Machine-learning estimates, not calculations

crystal	symmetry	case	method	result
hafnon (hafnium(IV) silicate)	-	Vac_O-Vac_Hf pair	estimated HSE	binding energy (isolated defects minus complex) for neutral pair from neutral constituents 6.15 eV
HfO2	Pca21	Te on O's site next to a vacancy of Hf	ML-predicted HSE	binding energy (isolated defects minus complex) for neutral pair from neutral constituents 6.37 eV
alpha-quartz germanium oxide	-	P_O-Al_Ge pair	ML-HSE	binding energy (isolated defects minus complex) for (Al_Ge–P_O)^{-} from Al_Ge^{-} + P_O^{0} 0.09 eV
monoclinic ZrO2	P21/c	vacancy of O next to interstitial Cu	surrogate HSE	binding energy (isolated defects minus complex) for Fermi level at the host's own trapped hole's level -0.77 eV
α-quartz silicon(IV) oxide	-	F_i-Vac_Si pair	ML-predicted HSE	binding energy (isolated defects minus complex) for neutral pair from neutral constituents 2.23 eV
wurtzite zinc monoxide	-	Cl_O-C_O pair	estimated HSE	binding energy (isolated defects minus complex) for neutral pair from neutral constituents 1.14 eV
diamond (carbon)	-	Vac_C-Ge_C pair	estimated HSE	binding energy (isolated defects minus complex) for n-type limit, EF = Ec 8.46 eV
diamond-cubic Ge	Fd-3m	P on Ge's site next to interstitial Ni	ML-predicted HSE	binding energy (isolated defects minus complex) for (P_Ge–Ni_i)^{+} from P_Ge^{+} + Ni_i^{0} 0.02 eV
zirconium(IV) silicate	#141	Se_O-Al_Si pair	estimated HSE	binding energy (isolated defects minus complex) for (Al_Si–Se_O)^{3+} from Al_Si^{0} + Se_O^{3+} 2.22 eV
β-gallia	-	Ge_Ga-As_Ga pair	ML-predicted HSE	binding energy (isolated defects minus complex) for (As_Ga–Ge_Ga)^{3+} from As_Ga^{2+} + Ge_Ga^{+} -0.66 eV
diamond cubic Si	Fd-3m	vacancy of Si next to interstitial vanadium (V, which isn't a vacancy)	surrogate HSE	binding energy (isolated defects minus complex) for (Vac_Si–vanadium_i)^{-} from Vac_Si^{-} + vanadium_i^{0} 3.01 eV
indium gallium zinc oxide	#10	F_i-Ca_Zn pair, an ordered alloy	ML-estimated HSE	binding energy (isolated defects minus complex) for (Ca_Zn–F_i)^{0} from Ca_Zn^{0} + F_i^{0} 0.58 eV